These calculated values have been blurred a little, so none is exact.

Based on approximate r2SCAN meta-GGA, the migration barrier (along [0 0 1]) for P_i diffusion in polar orthorhombic hafnium dioxide (q = +5) is estimated at about 1.45 eV.
For a film of hexagonal Nd(0001) on orthorhombic AlTaO4(010) (remark: this method failed a lab check: a barrier's change between two metals on one substrate; 4f levels left out), the approximate r2SCAN+rVV10 with HSE06 band edges electron barrier is about 0.4 eV.
Note that the approximate HSE06 hybrid DFT transition level below conduction band (+5/+3) for a complex of a Lu atom occupying a Hf lattice site and a S atom occupying an O lattice site in baddeleyite-type hafnium dioxide (remark: the host may rearrange around Lu_Hf–S_O(+5); Lu_Hf–S_O(+5) may not be converged; a level of Lu_Hf–S_O may be missing) is about 4.5 eV.
If approximate r2SCAN+rVV10 with HSE06 band edges is used for monolayer InSe on Cu(110) (remark: this method failed a lab check: a barrier's change between two contacts, against spectra), the resulting hole barrier is about 2.19 eV.
The approximate HSE06 hybrid DFT data give the segregation energy (from the interior of InP) for interfacial B occupying Ga or In lattice sites in the In0.5Ga0.5As/InP(001) heterostructure (1.43×10¹⁴ per cm²) as -0.09 eV.
Method: approximate r2SCAN+rVV10 with HSE06 band edges; property: electron barrier from the lower sheet into the upper; structure: 1L-Bi2Te2S/1L-SnS2; value: -0.28 eV.
Question: For the Ni–vacancy pair moving on the Au sublattice in gold (remark: 2 of the search's elastic bands or relaxations gave no result, which could hide a lower path), what is the migration barrier (in all three dimensions) in approximate r2SCAN meta-GGA? Answer: about 0.85 eV.
Next is a complex of a F atom occupying an O lattice site and Si on the Hf site in zircon-type hafnium(IV) silicate, where approximate PBE0 puts the binding energy (positive if they attract) (F_O(+1) + Si_Hf(0) → F_O–Si_Hf(+1)) at 1.0 eV.
Turning to a film of cubic TaN(100) on AlB2-type ThNi2(10-10), the approximate r2SCAN+rVV10 work of separation amounts to 3.7 J/m².
In this work, the binding energy (positive if they attract) (between neutral defects) for a complex of a vacant O site and the H interstitial in wurtzite beryllium monoxide at the approximate HSE06 hybrid DFT level is about 2.7 eV.
The approximate r2SCAN (VASP, relaxed, spin orbit: False) value of the shift of the electron barrier for a-Ti0.50Si0.50/Si contact sample #15 with Si-site In in the film (site #1, neighbors 3 × Ti, 3 × Si) is -0.11 eV.
In approximate r2SCAN+rVV10 with HSE06 band edges, the electron barrier from the lower sheet into the upper associated with PtSeS on ZrS2 is 0.10 eV.
As for selenium replacing germanium or silicon at the interface of Si0.5Ge0.5 grown on (001)-oriented germanium (0.78×10¹⁴ per cm²) (remark: the alloy is an ordered stand-in), the segregation energy (from the interior of Ge) with approximate r2SCAN meta-GGA comes out at about -0.1 eV.
The approximate r2SCAN+rVV10 value of the work of separation for B-ended ScB2(0001) covered by Sn(100) is 2.7 J/m².
The predicted partition energy (inside In0.25Ga0.75As less inside GaAs) for C in place of As at the interface of In0.25Ga0.75As on GaAs(001) (1.56×10¹⁴ per cm²), using approximate r2SCAN meta-GGA, is -0.1 eV.
The table lists the approximate r2SCAN+rVV10 with HSE06 band edges hole barrier from the lower sheet into the upper for 1L-In2Se3-oct/1L-PdS2 (remark: this method failed a lab check: barrier for holes) as about 0.6 eV.
